Surrogate-model predictions

diamond cubic Si, 1NN complex of the Pd_Si substitutional defect with a single N interstitial by ML-estimated HSE06 => reaction energy gain for Pd_Si(0) + N_i(+1) → Pd_Si–N_i(+1) 1.28 eV
4H-SiC (P63mc), substitutional B on the C sublattice paired with Cu on the Si site by ML-HSE06 => binding energy when E_F lies at the conduction band's bottom -1.3 eV
BeO (P63mc), interstitially diffusing C carrying total charge 0, wurtzite by estimated HSE06 => hopping barrier for long-range diffusion 1.68 eV
HfSiO4 (I41/amd), N atom at an interstitial site in the +1 charge state, zircon-type by ML-r2SCAN => long-range migration barrier 1.78 eV
θ-Al2O3, Y_Al-F_i complex by ML-HSE06 => binding energy (positive if they attract) (Y_Al(0) + F_i(+1) → Y_Al–F_i(+1)) 0.71 eV
HfO2 (P21/c), vanadium migration by the interstitial mechanism, monoclinic, charge +1 by ML-predicted HSE06 => migration barrier 2.92 eV
SnO2, mobile interstitial Pd with charge 0, rutile by ML-r2SCAN => migration barrier 0.32 eV
zinc-blende InP, Ge on In's site next to Si on In's site by ML-estimated HSE06 => fixed-charge binding energy (q = +2) -0.34 eV